a-Ge26Sb24Se50 was studied in an ML model of a learned potential, where its density equals 4.93 g/cm^3. a-Ge34Se27Si16Te23 was studied in an ML model of a learned potential, where its density equals 4.41 g/cm^3. Within an ML model of a learned potential, a-Si0.44Al0.29Mg0.27O1.585 is found to have a density of 2.57 g/cm^3. a-Ti0.54Si0.46OxNy (N/(N+O) = 0.3) was studied in an ML model of a learned potential, where its density equals 3.47 g/cm^3. Within an ML model of a learned potential, a-Ta0.46Si0.37Mg0.17O2.06 is found to have a density of 4.88 g/cm^3. amorphous Ge11Sb5Te57S27 was studied in an ML model of a learned potential, where its density equals 4.81 g/cm^3. Within an ML model of a learned potential, a-Si0.63Al0.31Ta0.06OxNy (N/(N+O) = 0.35) is found to have a density of 3.13 g/cm^3. amorphous Si81Y19 oxynitride with 28% N was studied in an ML model of a learned potential, where its density equals 3.08 g/cm^3. Within an ML model of a learned potential, a-La0.61Si0.39OxNy (N/(N+O) = 0.11) is found to have a density of 5.13 g/cm^3. a-Al0.55Si0.27Y0.18O1.635 was studied in an ML model of a learned potential, where its density equals 3.18 g/cm^3. a-Y0.67Si0.33OxNy (N/(N+O) = 0.4) was studied in an ML model of a learned potential, where its density equals 4.57 g/cm^3. a-Ta0.48Si0.47Ba0.05OxNy (N/(N+O) = 0.23) was studied in an ML model of a learned potential, where its density equals 5.15 g/cm^3.